Surrogate-model predictions

One Re atom in place of a host Si atom as a nearest neighbour of N substituting for O in α-quartz SiO2 was studied in ML-predicted HSE06 (remark: shallow levels aren't counted), where its position of the 0/-1 level above the VBM equals 6.16 eV.
Within estimated HSE06, O substituting for Si and the C interstitial side by side in Si-I is found to have a binding energy for E_F pinned at the valence band's top of 2.19 eV.
Within ML-HSE06, Nb_int carrying total charge +5 in In2O3 (bixbyite) is found to have a migration barrier of 1.54 eV.
Ca migration by the vacancy mechanism in ZrO2 [P21/c] (monoclinic, on Zr's site, paired with a vacancy of Zr, charge -6) was studied in ML-estimated r2SCAN, where its migration barrier equals 2.32 eV.
Al on Ga's site next to Nb on Ga's site in wurtzite GaN was studied in ML-estimated HSE06, where its binding energy (positive if they attract) (Al_Ga(0) + Nb_Ga(+2) → Al_Ga–Nb_Ga(+2)) equals 0 eV.
Na on Al's site next to interstitial Cr in wurtzite AlN [P63mc] was studied in surrogate HSE06, where its E_B (neutral) equals 6.14 eV.
Within ML-HSE06, Na on Si's site next to interstitial Mn in 4H-SiC is found to have a E_B (neutral) of 4.32 eV.
Within ML-predicted HSE06, the Si interstitial [0] in zinc-blende CdTe is found to have a kinetic barrier to long-range diffusion of 0.6 eV.
Within ML-HSE06, Mo substituting for Hf beside a Mg_Hf substitution in HfO2 [Pca21] (remark: shallow levels aren't counted) is found to have a E(+2/0) − E_VBM of 0.89 eV.
Mo on In's site next to interstitial C in CuAu-I ordered InGaAs2 (an ordered alloy) was studied in surrogate HSE06, where its reaction energy gain for Mo_In(0) + C_i(0) → Mo_In–C_i(0) equals 0.68 eV.
Ba at an In site next to Ge on the In site in zinc-blende InP was studied in ML-predicted HSE06, where its binding energy (positive if they attract) (between neutral defects) equals 1.64 eV.
Within surrogate HSE06 hybrid DFT, vanadium migration by the interstitial mechanism in YOF [R-3m] (rhombohedral, charge +2) is found to have a migration barrier of 2.05 eV.